Output of a DFT surrogate for possibly hypothetical materials.

| Compound | Symmetry | System | Functional | Thermal diffusivity α (lattice only) [mm²/s] |
|---|---|---|---|---|
| NbLi₃O₂F₇ | P2₁/c, #14 | T/K = 300 | ML-r2SCAN | 0.6 |
| GaMg₂AgPo₄ | I4̄2m, #121 | T/K = 300 | ML-r2SCAN+rVV10 | 1.4 |
| Al₂CaGeN₄ | P2₁, #4 | T/K = 300 | ML-r2SCAN | 9 |
| BaBe2(AsO4)2 | P-3m1 | at 300 K | ML-r2SCAN | 1.7 |
| indium vanadium oxide (InV₂O₆) | P1̄, #2 | T/K = 300 | ML-r2SCAN+U | 1.7 |
| ZrIn2SeS7 | I4122 | at 300 K | ML-r2SCAN+rVV10 | 1.0 |
| Ba₂ErB₂O₆Cl | P2₁/m, #11 | T/K = 300 | ML-r2SCAN | 0.7 |
| cadmium gold gallium telluride (Cd₂AuGaTe₄) | I4̄2m, #121 | T/K = 300 | ML-r2SCAN | 0.5 |
| BeLi₂SiO₄ | I4̄, #82 | T/K = 300 | ML-r2SCAN+U | 9 |
| ScSbSe₃ | R3m, #160 | T/K = 300 | ML-r2SCAN+rVV10 | 1.9 |
| BiSc(BO3)2 | C2 | at 300 K | ML-r2SCAN | 1.1 |
| strontium hafnium zirconium oxide (Sr₃Hf₂ZrO₉) | P3̄m1, #164 | T/K = 300 | ML-r2SCAN | 1.3 |
| Lu₅B₉O₂₁ | Pmn2₁, #31 | T/K = 300 | ML-r2SCAN | 2.6 |
| Rb2Li2TeO5 | P42/mnm | at 300 K | ML-r2SCAN | 0.7 |
| magnesium zinc telluride (MgZn₂Te₃) | Cc, #9 | T/K = 300 | ML-r2SCAN+rVV10 | 9 |
| sodium lithium plutonium sulfide (NaLiPuS₃) | P2₁/m, #11 | T/K = 300 | ML-r2SCAN+rVV10 | 1.0 |